We used a machine-learned model to estimate what the named method would give for every value below; these are not calculations or measurements. Some random noise has been added.

Density functional theory with ML-r2SCAN puts the work of separation after relaxation for Ba(110) on LaB6(111) (calcium hexaboride structure) with O at a dose of 9.4e14 cm^-2 where the two meet (remark: not checked against measurements) at about 0.96 J/m².
With ML-r2SCAN+rVV10, the separation energy per unit area (after relaxation, impurity kept on the side that minimizes the energy) for K(110) bonded to TaN-ended tungsten carbide-type TaN(10-11) with B at a coverage of 1.83 ML in between (remark: this method has passed no lab check, and failed one on pairs that react) is about 1.47 J/m2.
For Ir(001) in contact with RuB2(110) (ruthenium diboride structure) across an interface containing 10.2 atoms/nm² of H (remark: not checked against measurements), the film-substrate work of separation (including relaxation, with the impurity remaining on the surface where it is more stable) expected from ML-r2SCAN is about 2.5 J/m².
We report the ML-r2SCAN+rVV10 relaxed work of separation for Ir(001) deposited over Cl at 13.9 atoms per nm² on bixbyite-type Y2O3(110) (remark: this method failed a lab check: a work of adhesion's change between two substrates) as about 1.2 J/m2.
Note on the Co(0001)/Ta-ended tungsten carbide-type TaN(10-11) stack with H at a dose of 3.8e14 cm^-2 between the layers (remark: not checked against measurements): work of separation (relaxed, with the impurity staying on whichever surface gives the lower energy) with ML-r2SCAN is 4.0 J/m2.
